Surrogate-model predictions

We ran ML-HSE06 hybrid DFT on a F–O defect pair (F(O)–O(i)) in bixbyite In2O3 (Ia-3, no. 206) and found that its binding energy (positive if they attract) (Fermi level at the host's own trapped hole's level) is -0.87 eV.

We ran ML-predicted HSE06 hybrid DFT on Cl on N's site next to O on N's site in wurtzite GaN (P63mc) and found that its binding energy (positive if they attract) (Cl_N(+2) + O_N(+1) → Cl_N–O_N(+3)) is -0.82 eV.

When C on Si's site next to interstitial vanadium (V, which isn't a vacancy) in diamond cubic Si (Fd-3m) is calculated with ML-HSE06 hybrid DFT, the binding energy (positive if they attract) (Fermi level at mid-gap) is 0.08 eV.

We ran ML-estimated HSE06 hybrid DFT on a Sn–Ni defect pair (Sn(Al)–Ni(i)) in α-Al2O3 (R-3c, no. 167) and found that its binding energy (positive if they attract) (Sn_Al(+1) + Ni_i(+3) → Sn_Al–Ni_i(+4)) is -1.6 eV.

We ran ML-predicted HSE06 hybrid DFT on a Lu–N defect pair (Lu(Hf)–N(O)) in polar orthorhombic HfO2 (Pca21, no. 29) and found that its binding energy (positive if they attract) (Lu_Hf(-1) + N_O(+5) → Lu_Hf–N_O(+4)) is 1.09 eV.

When a vacancy–N defect pair (v(Al)–N(i)) in wurtzite AlN (P63mc, no. 186) is calculated with surrogate HSE06 hybrid DFT, the binding energy (positive if they attract) (v_Al(-1) + N_i(0) → v_Al–N_i(-1)) is 3.51 eV.

We ran ML-predicted HSE06 hybrid DFT on W on Zr's site next to interstitial N in monoclinic ZrO2 (P21/c) and found that its binding energy (positive if they attract) (W_Zr(0) + N_i(-1) → W_Zr–N_i(-1)) is 1.01 eV.

We ran estimated HSE06 hybrid DFT on an Al–Be defect pair (Al(Si)–Be(Si)) in quartz (SiO2) (P3221, no. 154) and found that its binding energy (positive if they attract) (Al_Si(0) + Be_Si(0) → Al_Si–Be_Si(0)) is 1.42 eV.